Machine-learning estimates, not calculations

Within estimated HSE06, Fe at an Al site paired with a Cr_i interstitial in wurtzite AlN is found to have a pair binding energy at total charge +3 of 0.28 eV.